Rough figures, taken from calculations and perturbed at random.

We consider interstitial Cl (Cl_i) diffusion in rutile SnO2 (q=+1), for which the approximate r²SCAN barrier to migration in the [0 0 1] direction is 0.60 eV.
The approximate r²SCAN data give the migration energy (Em) for three-dimensional transport for interstitial La (La_i) diffusion in ZnO (q=+3) (remark: In r2SCAN a form with the displaced host atom further from the guest, or the host further rearranged, lies up to 0.5 eV below the lowest compact form) as about 1.4 eV.
[approximate HSE06] The migration energy (Em) for three-dimensional transport for interstitial As (As_i) diffusion in GaP (q=+1) is about 0.74 eV.
We report the approximate r²SCAN migration energy in the (0 0 1) plane for interstitial Ti (Ti_i) diffusion in ordered zinc-blende InGaAs2 (q=+2, unpaired electrons: 2) as about 1.14 eV.
Property: migration energy in the (1 0 0) plane; system: diffusion of Ga-site Si via Ga vacancies in β-Ga2O3 (q=-2) (remark: r2SCAN's barrier changed by +0.40 eV from the smaller supercell to the larger, so it may not be converged in the cell's size); approximate HSE06 value: about 2.9 eV.
The entry for diffusion of Ga-site Ca via Ga vacancies in GaAs (q=-4) (remark: The guest and the vacancy have formal charges of one sign, so they may repel, and be kept together only by the definition; The r2SCAN search in 216 sites also met a path whose top is at only about 1.9 eV; The lowest form's or the saddle's largest moves, in the smaller cell and then in HSE06, add up to over 0.8 Å, so HSE06's value is less sure) records the approximate r²SCAN migration energy (Em) for three-dimensional transport as 1.96 eV.
We consider interstitial Mo (Mo_i) diffusion in ordered zinc-blende InGaAs2 (q=+2, unpaired electrons: 2) (remark: The search reached its limit of time before it had tried every likely hop, so a lower path is likelier than usual; If the spin changes on the way, to 4 unpaired electrons, the barrier in r2SCAN could be as low as 0.62 eV; If the spin changes on the way, to 4 unpaired electrons, the barrier in HSE06 could be as low as 0.62 eV), for which the approximate r²SCAN migration energy in the (0 0 1) plane is about 0.84 eV.
Entry for interstitial Cl (Cl_i) diffusion in zinc-blende ZnS (q=+1): approximate HSE06 migration energy (Em) for three-dimensional transport = 1.05 eV.
Using approximate r²SCAN, we find that the migration energy (Em) for three-dimensional transport for diffusion of Si-site O via Si vacancies in Si (q=-1, unpaired electrons: 1) (remark: The program warned of excitonic_instability at the lowest form or on the highest hop, so an electronic state may not be the lowest; In HSE06 the form with 3 unpaired electrons is 0.09 eV lower, and its own barrier is 2.28 eV) is 1.53 eV.
For the migration energy in the (0 0 1) plane for interstitial Si (Si_i) diffusion in ordered zinc-blende InGaAs2 (q=+2), the approximate HSE06 value is 0.8 eV.
Approximate HSE06 puts the migration energy (Em) for three-dimensional transport for interstitial Cr (Cr_i) diffusion in ZnSe (q=+2, unpaired electrons: 4) at 1.08 eV.
When Ge migration by the interstitial mechanism in SrTiO3 (I4/mcm, tetragonal, charge +4) is treated with approximate HSE06, the migration energy (Em) for three-dimensional transport is 0.9 eV.
For the migration energy (Em) for three-dimensional transport for F migration by the interstitial mechanism in GaP (F-43m, zinc-blende, charge -1), the approximate HSE06 value is about 1.32 eV.
Property: migration energy (Em) for three-dimensional transport; system: interstitial Ca (Ca_i) diffusion in rhombohedral YOF (q=+2) (remark: In r2SCAN the search met a form with two or more host atoms on other elements' sites, 2.2 eV under the path's top); approximate r²SCAN value: 3.35 eV.
For reference, the approximate HSE06 migration energy in the (0 0 1) plane for Zn migration by the interstitial mechanism in AlN (P63mc, wurtzite, charge +2) is about 0.8 eV.
The approximate HSE06 result for the migration energy (Em) for three-dimensional transport of interstitial B (B_i) diffusion in Si (q=-1) is 1.2 eV.
The barrier to migration in the [0 1 0] direction for interstitial Hf (Hf_i) diffusion in θ-Al2O3 (q=+2) (remark: r2SCAN's barrier changed by +0.30 eV from the smaller supercell to the larger, so it may not be converged in the cell's size), according to approximate HSE06, is about 2.5 eV.
